Task: estimate the ML-r2SCAN with HSE06's shift result for amorphous Si19S81 (remark: a learned potential made the glass; this method failed a lab check).
Answer: estimated Tauc optical gap 2.7 eV

Q: What does ML-r2SCAN with HSE06's shift give for amorphous Ti66Ca25Hf9 oxide (remark: a learned potential made the glass; this method failed a lab check)?
A: The estimated Tauc optical gap is 4.3 eV.

Q: What does ML-r2SCAN with HSE06's shift give for a-AlLuHfScO$_x$ (Al:Lu:Hf:Sc = 43:23:20:14) (remark: a learned potential made the glass; this method failed a lab check)?
A: The estimated Tauc optical gap is 5.7 eV.

Task: estimate the ML-r2SCAN with HSE06's shift result for amorphous Al55Ti38Cu7 oxide (remark: a learned potential made the glass; this method failed a lab check).
Answer: estimated Tauc optical gap 4.1 eV

Task: estimate the ML-r2SCAN with HSE06's shift result for a-KSiBO$_x$ (K:Si:B = 42:38:20) (remark: a learned potential made the glass; this method failed a lab check).
Answer: estimated Tauc optical gap 5.9 eV

Q: What does ML-r2SCAN with HSE06's shift give for a-Ge–As–Te (31 at.% Ge, 35 at.% As and 34 at.% Te) (remark: a learned potential made the glass; this method failed a lab check)?
A: The estimated Tauc optical gap is 0.5 eV.

Task: estimate the ML-r2SCAN with HSE06's shift result for amorphous Se96Sr4 oxide (remark: a learned potential made the glass; this method failed a lab check).
Answer: estimated Tauc optical gap 4.3 eV

Task: estimate the ML-r2SCAN with HSE06's shift result for amorphous In26Sb17S57 (remark: a learned potential made the glass; this method failed a lab check).
Answer: estimated Tauc optical gap 1.5 eV